Estimated by a model fitted to DFT

formula, theory, remark, result
Cu₂GeTe₃(010) on top of Hf₃Al₃C₅(0001), estimated r²SCAN+rVV10, -, work per unit area to separate the interface into two free surfaces 1.6 J/m²
Ag(100) on top of Ta₂B(211), estimated r²SCAN+rVV10, -, work per unit area to separate the interface into two free surfaces 2.7 J/m²
I4/mmm SrO2(001) on Fm-3m K2PtCl6(100), estimated r²SCAN+rVV10, -, work per unit area to separate the interface into two free surfaces 0.2 J/m²
NbPd₃(101) on top of cubic ZnS(110), estimated r²SCAN+rVV10, this method failed a lab check: work of separation, work per unit area to separate the interface into two free surfaces 2 J/m²
P-6m2 MoP(0001) on Fm-3m ThO2(110), estimated r²SCAN+rVV10, this method failed a lab check: work of separation, work per unit area to separate the interface into two free surfaces 1.7 J/m²
In(001) on top of NbAs₂(001), estimated r²SCAN+rVV10, -, work per unit area to separate the interface into two free surfaces 1.9 J/m²
V(110) in contact with C-terminated WC(0001) (tungsten carbide structure), estimated r²SCAN+rVV10, "this method has passed no lab check, and failed one on pairs that react", reversible work per unit area to separate the interface into two free surfaces 9.4 J/m²
Hf₃Ge₂(110) on top of Cu₆Sn₅(100), estimated r²SCAN+rVV10, -, work per unit area to separate the interface into two free surfaces 2.9 J/m²
Ta₂C(0001) on top of Ti(0001), estimated r²SCAN+rVV10, -, work per unit area to separate the interface into two free surfaces 5.1 J/m²
Pt(111) on top of CuAlS₂(101), estimated r²SCAN+rVV10, this method failed a lab check: work of separation, work per unit area to separate the interface into two free surfaces 1.8 J/m²
MgCu₂(110) on top of Pt(111), estimated r²SCAN+rVV10, -, work per unit area to separate the interface into two free surfaces 3.9 J/m²
Cmcm Pd3S(110) on Pnnm CuSe2(010), estimated r²SCAN+rVV10, -, work per unit area to separate the interface into two free surfaces 1.6 J/m²
hexagonal C(0001) on top of CuAl(101̄), estimated r²SCAN+rVV10, -, work per unit area to separate the interface into two free surfaces 0.4 J/m²
Fm-3m Ag(111) on Fm-3m YB12(100), estimated r²SCAN+rVV10, -, work per unit area to separate the interface into two free surfaces 1.9 J/m²
Cs₂PbCl₆(111) on top of Rb₂PbCl₆(111), estimated r²SCAN+rVV10, -, work per unit area to separate the interface into two free surfaces 0.3 J/m²
TaMoN(001) on top of SrO(100), estimated r²SCAN+rVV10, this method failed a lab check: work of separation, work per unit area to separate the interface into two free surfaces 0.8 J/m²
Pt(100) on top of Ta(111), estimated r²SCAN+rVV10, -, work per unit area to separate the interface into two free surfaces 6.8 J/m²
CsCuO(010) on top of ZrS₃(001), estimated r²SCAN+rVV10, -, work per unit area to separate the interface into two free surfaces 0.4 J/m²
MoP₂(111) on top of Cu₃Sn(021), estimated r²SCAN+rVV10, -, work per unit area to separate the interface into two free surfaces 1.9 J/m²
rhombohedral InSe(0001) on top of Ba₂HfS₄(110), estimated r²SCAN+rVV10, -, work per unit area to separate the interface into two free surfaces 0.2 J/m²
CuAu₃(111) on top of hexagonal C(0001), estimated r²SCAN+rVV10, -, work per unit area to separate the interface into two free surfaces 0.5 J/m²
SrPd₂(111) on top of SiC₂N₄(111), estimated r²SCAN+rVV10, this method failed a lab check: work of separation, work per unit area to separate the interface into two free surfaces 1.5 J/m²
P4/mmm FePt(100) on I-42d CuInSe2(103), estimated r²SCAN+rVV10, this method failed a lab check: work of separation, work per unit area to separate the interface into two free surfaces 2.2 J/m²
ThIr₅(101̄0) on top of Pd₃Te₂(110), estimated r²SCAN+rVV10, -, work per unit area to separate the interface into two free surfaces 2.9 J/m²
δ-NbN(100) on top of Bi₄Se₃(0001), estimated r²SCAN+rVV10, -, work per unit area to separate the interface into two free surfaces 0.8 J/m²
trigonal Pr₂O₃(0001) on top of TlInS₂(0001), estimated r²SCAN+rVV10, -, work per unit area to separate the interface into two free surfaces 0.3 J/m²
PdHg(110) on top of LiI(110), estimated r²SCAN+rVV10, this method failed a lab check: work of separation, work per unit area to separate the interface into two free surfaces 0.5 J/m²
BaO₂(001) on top of CrN(100), estimated r²SCAN+rVV10, -, work per unit area to separate the interface into two free surfaces 0.8 J/m²
Ta₅N₆(101̄0) on top of HfGe₂(010), estimated r²SCAN+rVV10, -, work per unit area to separate the interface into two free surfaces 3.8 J/m²
Ag(100) on top of SrS₂(112), estimated r²SCAN+rVV10, this method failed a lab check: work of separation, work per unit area to separate the interface into two free surfaces 0.9 J/m²
SrCO₃(001) on top of Sb₂AsS₂(201̄), estimated r²SCAN+rVV10, -, work per unit area to separate the interface into two free surfaces 0.4 J/m²
Lu(0001) on top of GaO₂H(100), estimated r²SCAN+rVV10, this method failed a lab check: work of separation, work per unit area to separate the interface into two free surfaces 3.2 J/m²